Estimates from a network trained on simulations for known or invented materials:

Formula; Symmetry; System; Functional; Remark; Result
Tl₂SrSnO₃; P2₁/m; -; ML-DFT (r2SCAN); -; ion-clamped dielectric constant (r²SCAN) 7.22
glassy Si₂₂As₁₄Te₅₈Se₆; -; -; ML-r2SCAN+rVV10; a learned potential made the glass; per-atom formation energy 0.01 eV/atom
Ac₄Sb₃F₃; R-3m; -; ML-DFT (r2SCAN); -; ion-clamped dielectric constant (r²SCAN) 9.6
LaMgIn₂; Pnma; -; ML-DFT (r2SCAN); -; plasma frequency 2.48 eV
Ti₃Mn₂Co₈Ni₄C₄; Immm; (001) face; ML-DFT (r2SCAN); -; surface formation energy 2.30 J/m^2
BaSrSi; P4/nmm; (110) face; ML-DFT (r2SCAN); -; VBM depth below vacuum 2.18 eV
BaAlAsO; Cmcm; -; ML-DFT (r2SCAN); -; rigidity modulus 37.8 GPa
MgZrO₃; P2₁/c; -; ML-DFT (r2SCAN); -; bulk modulus B0 162 GPa
Ag₂CoSe₂; P2₁/c; -; ML-DFT (r2SCAN); -; ΔHf -0.15 eV/atom
Ti₀.₉Al₀.₁O₁.₉₅/InGaAs₂ interface; -; -; ML-r2SCAN with hybrid band edges; "a learned potential made the glass; this method failed a lab check"; electron barrier height 1.47 eV
Ta₂Te₃; C2/m; (100) face; ML-RPBE; -; *CH₃ adsorption energy ΔE from RPBE 1.20 eV
Hf (0001)/ZnIn₂Te₄ (001) junction, coincidence cell 2; -; -; ML-r2SCAN+rVV10; this method failed a lab check; W_sep 2.21 J/m^2
PbWO₄ (001)/Ca (111) interface; -; -; ML-r2SCAN+rVV10 with HSE06 band edges; -; n-SBH 0.78 eV
SrScZrN₃; P4/nmm; -; ML-DFT-PBEsol; -; rigidity modulus 52 GPa
Sr₂Pd₆In; C2/m; -; ML-DFT (r2SCAN); -; bulk modulus B0 96 GPa
LiTl₂CeCl₆; Cmme; (001) face; ML-DFT (r2SCAN); -; VBM depth below vacuum 4.76 eV
zinc-blende MgS; -; Ta_{S}, optimal growth conditions for forming the defect; ML-r2SCAN+rVV10 with HSE06 band edges; further charges may be stable; formation energy with the Fermi level at midgap 3.82 eV
BaBiGaO₄; P2₁/m; calculated at 300 K; ML-DFT (r2SCAN); -; isotopically pure κph 1.32 W m⁻¹ K⁻¹
CuS (0001) contact to MgTe₂ (110); -; -; ML-r2SCAN+rVV10 with HSE06 band edges; this method failed a lab check; n-SBH 0.73 eV
Cu₃VSe₄ (110)/Cu₂ZnSnS₄ (100) interface; -; -; ML-r2SCAN+rVV10 with HSE06 band edges; -; valence-band offset (Cu₃VSe₄ minus Cu₂ZnSnS₄) 0.39 eV
Ir₂RhTe₄; Fd-3m; -; ML-DFT (r2SCAN); -; electron-phonon resistivity at 300 K 69 micro-ohm cm
RbPF6; R-3m; -; ML-DFT (r2SCAN); -; electron effective mass 0.61 m₀
amorphous Sn39Zn23Cu22Al16 oxide; -; -; ML-DFT (r2SCAN); a learned potential made the glass; ε(0) 13.6
Pd; Fm-3m; single manganese impurity atom; ML-DFT (r2SCAN); -; solution enthalpy referenced to the pure solute element -1.64 eV